# Properties predicted by machine learning for materials that may not exist (not first-principles results)

We ran ML-r²SCAN with HSE06's shift on amorphous Ge₀.₁₂Si₀.₅₄S₀.₃₄ (remark: a learned potential made the glass; this method failed a lab check) and found that its estimated Tauc band gap is 1.49 eV.
When SrTiO₃ (110) [Pm3̄m] deposited on BaSnO₃ (100) [Pm3̄m], lattice match 2 is calculated with ML-r²SCAN+rVV10 with HSE06 band edges, the valence band discontinuity ΔEv (positive if higher in the film) is 0.22 eV.
When intermetallic CuAl₄ (I4/mmm, tetragonal) is calculated with ML-DFT-PBEsol, the shear elastic modulus is 42.4 GPa.
When barium metatantalate(201) surface (Pnma, orthorhombic) is calculated with ML-DFT-r2SCAN, the ionization potential is 5.72 eV.
We ran ML-r²SCAN on a learned potential's paths on S migration by the interstitial mechanism in Zn4SeS3 (P-43m) (path: the easiest) and found that its activation barrier for hopping is 0.52 eV.
When a ScSe/H-terminated diamond (111) Schottky contact is calculated with ML-r²SCAN with HSE06 band edges (remark: this method failed a lab check), the barrier height ΦBn is 4.73 eV.
We ran ML-DFT-r2SCAN on amorphous Ca₀.₅₇Ti₀.₄₃ (remark: a learned potential made the glass) and found that its E_form is 0.23 eV per atom.
We ran ML-r²SCAN+rVV10 on K2Mg7Sn2As8 (P-4m2) and found that its estimated band gap Eg is 0.50 eV.
When the titanium tantalum tungsten carbide Ti₅Ta₃W₄C₁₂ (C2/m, monoclinic) is calculated with ML-DFT-r2SCAN, the estimated band gap Eg is 0.00 eV.
We ran ML-r²SCAN+rVV10 on Fe₃Si (111) [Fm3̄m] deposited on SiO₂ (110) [I4̄2d] (remark: this method failed a lab check) and found that its ideal work of separation (W_sep) is 2.07 J/m2.
When the magnesium scandium gallium oxide MgSc₂Ga₂O₇ (Pm, monoclinic) is calculated with ML-DFT-r2SCAN, the high-frequency dielectric constant is 3.84.
When Sb_{Sn} in barium orthostannate (P2₁/c, monoclinic) is calculated with ML-DFT-HSE06 (remark: further charges may be stable), the transition level ε(0/+1) measured from the VBM is 3.41 eV.